Estimates, from a fitted model

compound | ML-estimated forbidden gap [eV]
EuSe0.2S0.8 is 1.76
C0.32Sr0.68TiO3 is 3.13
Dy3GaFeS2.8O4.2 is 1.64
Y0.4Rh0.6SF is 1.61
Zn2BN2Cl is 3.68
Cs2SnBr1.08Cl4.92 is 4.15
Ag0.09CdInLi0.91S3 is 2.93
SrTi0.95Cu0.05O3 is 3.05